A fitted model's guesses for real and hypothetical materials.

We ran ML-r2SCAN on Sr18Hf2Ga17N5 (R-3c) and found that its ρλ figure of merit along the worst transport axis is 152 ×10⁻¹⁶ Ω m².

We ran ML-r2SCAN on VTaNi2C4 (P2/m) and found that its Debye temperature θD is 636 K.

We ran ML-r2SCAN on ordered Si2Ni5As0.875P0.125 (P-62m) and found that its ε1 at 633 nm is -1.1.

We ran ML-r2SCAN on SnNi2Y2 (Cmmm) and found that its elastic constant C12 is 71 GPa.

We ran ML-r2SCAN on Mo6V3Zr2 (C2/m) and found that its cohesive energy of the solid is 5.36 eV per atom.

We ran ML-DD-r²SCANH with spin-orbit coupling on IrGeSe (P2_13) and found that its DD-r2SCANH minimum direct gap minus fundamental gap is 0.173 eV.

We ran ML-r²SCAN+rVV10 on GaCaSr2N (P4/mmm) and found that its ε2 at 633 nm is 5.5.

We ran ML-r2SCAN on Cu7Rh3Ho2 (P2/m) and found that its interband part of Im ε(ω) at a photon energy of 3 eV is 11.5.